Estimates for ideal, clean interfaces

When a film of hexagonal AlTi4N3(0001) on monoclinic CoGe(001) is calculated with ML-predicted r2SCAN+rVV10, the work of separation is 4.57 J/m².

When a film of tetragonal Pt2Si(101) on hexagonal Mg(0001) is calculated with ML-predicted r2SCAN+rVV10, the work of separation is 2.52 J/m².

When Pnnm Zr2Se(100) on R-3m KDyS2(0001) is calculated with ML-predicted r2SCAN+rVV10 (remark: this method failed a lab check: work of separation), the work of separation is 0.28 J/m².

We ran ML-predicted r2SCAN+rVV10 on Pnnm CrB4(001) on P-3m1 CaCd2Sb2(0001) (remark: this method failed a lab check: work of separation) and found that its work of separation is 1.57 J/m².

We ran ML-predicted r2SCAN+rVV10 on zircon-type YVO4(110) with a Pb(001) overlayer (remark: this method failed a lab check: a work of adhesion's change between two substrates) and found that its work of separation is 0.4 J/m².

We ran ML-predicted r2SCAN+rVV10 on a film of orthorhombic Hf3AlN(010) on tetragonal WB(001) and found that its work of separation is 4.72 J/m².

We ran ML-predicted r2SCAN+rVV10 on a film of hexagonal Cd(0001) on trigonal Mg4Ta2O9(0001) (remark: this method failed a lab check: work of separation) and found that its work of separation is 0.57 J/m².

When a film of cubic Ir3Ge7(100) on tetragonal Ba2PbO4(001) is calculated with ML-predicted r2SCAN+rVV10 (remark: this method failed a lab check: work of separation), the work of separation is 1.72 J/m².

When a film of cubic VIr3(100) on hexagonal Tm(10-10) is calculated with ML-predicted r2SCAN+rVV10, the work of separation is 4.86 J/m².

When a film of orthorhombic Y3Ge4(001) on hexagonal YGa2(11-20) is calculated with ML-predicted r2SCAN+rVV10, the work of separation is 1.81 J/m².

When a film of orthorhombic SrNbO3(101) on cubic ScS(100) is calculated with ML-predicted r2SCAN+rVV10, the work of separation is 1.6 J/m².

We ran ML-predicted r2SCAN+rVV10 on a film of cubic Ta(110) on tetragonal Ta3B2(100) and found that its work of separation is 5.27 J/m².

When Pm-3m SrMg(110) on Fm-3m Au(110) is calculated with ML-predicted r2SCAN+rVV10, the work of separation is 2.79 J/m².

We ran ML-predicted r2SCAN+rVV10 on a film of cubic Pd(100) on orthorhombic Ni2Ge(100) and found that its work of separation is 3.42 J/m².

When Fm-3m NdSe(100) on P42/mnm V8N(110) is calculated with ML-predicted r2SCAN+rVV10, the work of separation is 2.4 J/m².

When a film of tetragonal SnO2(100) on rhombohedral MgAl2Se4(0001) is calculated with ML-predicted r2SCAN+rVV10, the work of separation is 0.33 J/m².